Machine-learning estimates, not calculations

Within ML-estimated DFT-HSE06, a pair made of an arsenic-on-indium substitution and a rhenium-on-indium substitution in cubic indium monophosphide in F$\bar{4}$3m (remark: shallow levels aren't counted) is found to have a (+/2+) level relative to the valence band maximum of 0.75 eV.
Within ML-DFT-HSE06, a pair made of a tin-on-silicon substitution and a vacant oxygen site in disilicon dinitride oxide (Si$_{2}$N$_{2}$O) in Cmc2$_{1}$ (remark: shallow levels aren't counted) is found to have a (-/0) level relative to the valence band maximum of 4.81 eV.
Within ML-estimated DFT-HSE06, a pair made of a barium-on-hafnium substitution and a silicon-on-oxygen substitution in monoclinic hafnium(IV) oxide in P2$_{1}$/c (remark: shallow levels aren't counted) is found to have a (2-/0) level relative to the valence band maximum of 3.53 eV.
As on Zr's site next to Ti on Hf's site in HfZrO4 in Pc (an ordered alloy) was studied in surrogate DFT-HSE06 (remark: shallow levels aren't counted), where its (-/+) level relative to the valence band maximum equals 3.45 eV.
A pair made of an arsenic-on-nitrogen substitution and a boron-on-aluminum substitution in wurtzite aluminium nitride in P6$_{3}$mc was studied in ML-estimated DFT-HSE06 (remark: shallow levels aren't counted), where its (3+/4+) level relative to the valence band maximum equals 0.28 eV.
Within estimated DFT-HSE06, a pair made of a calcium-on-scandium substitution and a tungsten-on-scandium substitution in cubic scandium sesquioxide (remark: shallow levels aren't counted) is found to have a (3-/2-) level relative to the valence band maximum of 5.69 eV.
Within estimated DFT-HSE06, a pair made of a carbon substitutional and a silicon interstitial in diamond cubic elemental silicon (remark: shallow levels aren't counted) is found to have a (-/0) level relative to the valence band maximum of 1.02 eV.
Within ML-DFT-HSE06, a pair made of a nitrogen-on-oxygen substitution and a strontium-on-aluminum substitution in corundum (aluminum(III) oxide) (remark: shallow levels aren't counted) is found to have a (-/0) level relative to the valence band maximum of 2.59 eV.
B on Mo's site next to a vacancy of S in 2H-MoS2 in P63/mmc was studied in surrogate DFT-HSE06 (remark: shallow levels aren't counted), where its (2-/-) level relative to the valence band maximum equals 0.74 eV.
Within surrogate DFT-HSE06, a pair made of a magnesium-on-yttrium substitution and interstitial fluorine in cubic yttrium sesquioxide (remark: shallow levels aren't counted) is found to have a (-/0) level relative to the valence band maximum of 1.6 eV.
Ge on Mg's site next to K on Mg's site in MgO in Fm-3m was studied in estimated DFT-HSE06 (remark: shallow levels aren't counted), where its (+/2+) level relative to the valence band maximum equals 0.19 eV.
Mo on Si's site next to interstitial H in 4H-SiC in P63mc was studied in ML-predicted DFT-HSE06 (remark: shallow levels aren't counted), where its (2+/3+) level relative to the valence band maximum equals 0.18 eV.